Output of a DFT surrogate for possibly hypothetical materials (not first-principles results).

According to ML-G0W0 with spin-orbit coupling, Al2Ca21In14Mn3P32 (F222, no. 22) has a predicted band gap of 1.5 eV.
At the ML-HSE06 level, FeMn2O9Sr2Y (P-3c1, no. 165) shows a predicted band gap of 2.7 eV.
According to ML-HSE06, B4CaIn3O12 (Cm, no. 8) has a predicted band gap of 0.1 eV.
At the ML-HSE06 level, CoNb2Te4 (C2/m, no. 12) shows a predicted band gap of 0.0 eV.
At the ML-HSE06 level, Cs2PrI5 (Pnma) (remark: 4f levels left out) shows a predicted band gap of 3.8 eV.
According to ML-HSE06, Al8Ga12Mg15O45 (P-1, no. 2) has a predicted band gap of 5.4 eV.
At the ML-HSE06 level, Li5PTe (P4/mmm, no. 123) shows a predicted band gap of 2.0 eV.
According to ML-GW (G0W0@r²SCAN), O8Te2TiZr (Pc, no. 7) has a predicted band gap of 4.5 eV.